Values estimated by a neural network (not simulated directly)

Within ML-r2SCAN+U+rVV10 shifted to the HSE06 gap, TlInIBr5 (P-6) is found to have a long-wavelength refractive index of 2.07.

Within ML-r2SCAN+U shifted to the HSE06 gap, MgSnP2O7 (P-1) is found to have a long-wavelength refractive index of 1.78.

AgBTe2 (P-1) was studied in ML-r2SCAN+rVV10 shifted to the HSE06 gap, where its long-wavelength refractive index equals 2.89.

CsKHfO3 (Cmcm) was studied in ML-r2SCAN shifted to the HSE06 gap, where its long-wavelength refractive index equals 1.76.

Within ML-r2SCAN+U shifted to the HSE06 gap, Sc6Zn3Fe4O24 (P-1) is found to have a long-wavelength refractive index of 2.40.

Li4H12CoO9 (Cc) was studied in ML-r2SCAN+U+rVV10 shifted to the HSE06 gap, where its long-wavelength refractive index equals 1.530.

Within ML-r2SCAN shifted to the HSE06 gap, Zn2Te3O8 (C2/c) is found to have a long-wavelength refractive index of 2.02.

Sr4ZnO5 (C2/m) was studied in ML-r2SCAN shifted to the HSE06 gap, where its long-wavelength refractive index equals 1.89.

Within ML-r2SCAN+rVV10 shifted to the HSE06 gap, NaDyO2 (R-3m) is found to have a long-wavelength refractive index of 1.82.

Within ML-r2SCAN+rVV10 shifted to the HSE06 gap, PbInNpCl6 (P-31c) is found to have a long-wavelength refractive index of 1.85.

Within ML-r2SCAN shifted to the HSE06 gap, La4YLu2ScO12 (C2/c) is found to have a long-wavelength refractive index of 2.00.

Within ML-r2SCAN+rVV10 shifted to the HSE06 gap, CuThCl6 (C2/m) is found to have a long-wavelength refractive index of 1.87.

Within ML-r2SCAN+U shifted to the HSE06 gap, FePtPaS6 (P-31c) is found to have a long-wavelength refractive index of 3.68.

Within ML-r2SCAN+rVV10 shifted to the HSE06 gap, C22H26I2N2O2 (P-1) is found to have a long-wavelength refractive index of 1.84.

SnGd2S4 (Pnma) was studied in ML-r2SCAN shifted to the HSE06 gap, where its long-wavelength refractive index equals 2.69.

NaTiNbO5 (C2) was studied in ML-r2SCAN shifted to the HSE06 gap, where its long-wavelength refractive index equals 2.09.